Crystal  Symmetry  Theory  Remark  Highest-frequency Γ mode without LO–TO splitting [1/cm]
K2SnAs2Se6  Pbcm  ML-r2SCAN+rVV10  without LO-TO splitting  290
RbMgPO4  Pna21  ML-r²SCAN  without LO-TO splitting  1154
Tl$_{3}$AgS$_{2}$  P6$_{3}$/mmc  ML-r²SCAN  without LO-TO splitting  249
ZnAu$_{2}$O$_{4}$  I4$_{1}$/a  ML-r²SCAN  without LO-TO splitting  647
Na$_{4}$Al$_{2}$Cr$_{3}$Ni$_{2}$Ge$_{2}$O$_{17}$  R3  ML-r2SCAN+U  without LO-TO splitting  770
Sc3TiC  P4/mbm  ML-r²SCAN  without LO-TO splitting  495
SrYInO$_{4}$  Pca2$_{1}$  ML-HSE  without LO-TO splitting  636
gadolinium gallium garnet (GGG)  -  ML-HSE06+D3  without LO-TO splitting  751
AsSe$_{2}$  P2$_{1}$/c  ML-r²SCAN  without LO-TO splitting  288
Cr$_{3}$RuN  Pm$\bar{3}$m  ML-r²SCAN  without LO-TO splitting  611
TlNb$_{3}$O$_{6}$(TeO$_{3}$)$_{2}$  Pbcm  ML-r2SCANh  without LO-TO splitting  977
KY$_{2}$ScMo$_{2}$O$_{12}$  Fdd2  ML-r2SCANh  without LO-TO splitting  962
La12Sb3PO28  C2/m  ML-r²SCAN  without LO-TO splitting  822
Be$_{2}$Sn$_{2}$N$_{3}$P  C2  ML-r²SCAN  without LO-TO splitting  755
Ag$_{2}$HgSnTeSe$_{3}$  Cm  ML-r2SCAN+rVV10  without LO-TO splitting  226
Sr$_{3}$AlZrTaO$_{9}$  C2  ML-r²SCAN  without LO-TO splitting  867
Sr$_{3}$Nb$_{2}$O$_{8}$  R$\bar{3}$m  ML-r2SCANh  without LO-TO splitting  878
LuBi(ZnO$_{3}$)$_{2}$  P2$_{1}$  ML-r²SCAN  without LO-TO splitting  633
Mg$_{2}$MnCo$_{3}$S$_{8}$  Immm  ML-r²SCAN  without LO-TO splitting  398
Sc$_{10}$SbAs$_{9}$O$_{40}$  C2  ML-r²SCAN  without LO-TO splitting  907
Cu2Mn3V3O12  C2/c  ML-r2SCAN+U  without LO-TO splitting  856
La2MgGeO6  Ibca  ML-HSE  without LO-TO splitting  756
SrCaLaSbO$_{6}$  P$\bar{1}$  ML-r2SCAN+U  without LO-TO splitting  697
Cd4Ta2WO12  R-3  ML-r²SCAN  without LO-TO splitting  887
PtWSb$_{2}$O$_{8}$  P$\bar{1}$  ML-r2SCAN+U  without LO-TO splitting  913
BaSmAl$_{4}$  F$\bar{4}$3m  ML-r²SCAN  without LO-TO splitting  312
Mn$_{3}$VSn$_{3}$Ge$_{3}$O$_{14}$  Imma  ML-r2SCAN+U  without LO-TO splitting  749
LiBa$_{2}$GaS$_{4}$  P2$_{1}$/m  ML-r2SCAN+rVV10  without LO-TO splitting  427
Lu$_{2}$HfO$_{4}$S  R$\bar{3}$m  ML-r²SCAN  without LO-TO splitting  683
Li$_{3}$MoO$_{3}$F$_{3}$  C2/c  ML-r²SCAN  without LO-TO splitting  915
RbC$_{2}$O$_{2}$  C2/m  ML-r²SCAN  without LO-TO splitting  1831
potassium amidosulfonate  Pbcm  ML-r²SCAN  without LO-TO splitting  3514